At the ML-r²SCAN level, V₂In₃Ge₃Mo₂S₁₄ (P6̄, No. 174) shows an electronic permittivity by r2SCAN of 9.2.

At the ML-r2SCAN+rVV10 level, amorphous Ta69Al16La15 oxide (remark: a learned potential made the glass) shows a formation energy of -3.18 eV/atom.

According to ML-HSE06 + spin-orbit coupling, the ZnSe–ZnSe₁₋ₓTeₓ (x = 0.125) heterointerface grown on GaAs(001) (remark: this method failed a lab check) has an electron barrier from the first layer into the second of 0.02 eV.

According to ML-r2SCAN with HSE06 band edges, the α-Ga₂O₃(0001)/ZrAl₃ interface (remark: this method failed a lab check) has an electron barrier of 0.01 eV.

At the ML-HSE level, CdMgGe₂As₄ (I4̄, No. 82) shows an estimated band gap of 1.07 eV.

According to ML-r²SCAN, TiV₂B₄Mo₃ (Amm2, No. 38) has a plasma frequency of 3.92 eV.

At the ML-r²SCAN level, amorphous Al58La32As10 oxide (remark: a learned potential made the glass) shows a formation energy of -3.24 eV/atom.

At the ML-HSE level, a lithium vacancy defect (v_Li) in TcCa₂LiN₄ (P2₁/m, No. 11) (remark: further charges may be stable) shows a transition level above valence band (0/-1) of 0.45 eV.

According to ML-r2SCAN+rVV10 with HSE06 band edges, a nitrogen substitutional on tellurium (N_Te) in Sb₂Te₅ (I4/m, No. 87) (remark: further charges may be stable) has a transition level above valence band (0/-1) of 0.03 eV.

According to ML-r2SCAN+rVV10, BaPb2US6 (R3) has an energy of formation of -1.25 eV/atom.

At the ML-r2SCAN with HSE06 band edges level, an osmium substitutional on phosphorus (Os_P) in RuAsP (Pmn2₁, No. 31) (remark: further charges may be stable) shows a transition level above valence band (0/-1) of 0.62 eV.

At the ML-r2SCAN+rVV10 level, a-AlLaGeOx (Al:La:Ge = 66:26:8) (remark: a learned potential made the glass) shows a formation energy of -3.26 eV/atom.

According to an ML model of a dielectric-dependent hybrid + spin-orbit coupling, β-Al0.75Ga1.25O3/β-Al0.75In0.25GaO3 on β-ScGaO3(001) (remark: this method failed a lab check) has a hole barrier from the first layer into the second of -0.03 eV.

At the ML model of a dielectric-dependent hybrid + spin-orbit coupling level, YLuO3/SrSnO3 on PbHfO3(001) (remark: this method failed a lab check) shows an electron barrier from the first layer into the second of -3.29 eV.

At the ML-r2SCAN+rVV10 level, a-Sb–Te–S (24 at.% Sb, 28 at.% Te and 48 at.% S) (remark: a learned potential made the glass) shows a density of 4.49 g/cm³.

According to ML-r2SCAN+rVV10 with HSE06 band edges, LiYF₄(112) with a NiAl(110) overlayer has an electron barrier of 3.82 eV.